Estimated by a model fitted to DFT

FePt(101) grown on Hf2S(0001) by surrogate r²SCAN+rVV10 -> ideal work of separation 4.38 J/m^2
CdTe(111)A grown on CdAs2(100) by surrogate r²SCAN+rVV10 -> ideal work of separation 0.75 J/m^2
LiGa(111) grown on TiC(100) by surrogate r²SCAN+rVV10 -> ideal work of separation 1.59 J/m^2
Pm(0001) grown on tetragonal HfO2(001) by surrogate r²SCAN+rVV10 (remark: this method failed a lab check: work of separation) -> ideal work of separation 1.68 J/m^2
Pt2Ge3(100) grown on rhombohedral GeTe(11-20) by surrogate r²SCAN+rVV10 (remark: this method failed a lab check: work of separation) -> ideal work of separation 1.51 J/m^2
CoSi(100) grown on BaAg5(10-10) by surrogate r²SCAN+rVV10 -> ideal work of separation 1.89 J/m^2
LiO(10-10) grown on Ba2PbO4(001) by surrogate r²SCAN+rVV10 -> ideal work of separation 0.82 J/m^2
Pd2B(110) grown on V2O5(001) by surrogate r²SCAN+rVV10 (remark: this method failed a lab check: work of separation) -> ideal work of separation 0.93 J/m^2
IrO2(101) grown on FeNi3(100) by surrogate r²SCAN+rVV10 -> ideal work of separation 3.93 J/m^2
Pmmn Cu3Al(100) on R-3m Bi2Te2Se(0001) by surrogate r²SCAN+rVV10 (remark: this method failed a lab check: work of separation) -> ideal work of separation 0.65 J/m^2
InN(10-10) grown on Ag2O3(110) by surrogate r²SCAN+rVV10 -> ideal work of separation 2.54 J/m^2
Y2C(10-14) grown on Gd2BiO2(103) by surrogate r²SCAN+rVV10 -> ideal work of separation 1.89 J/m^2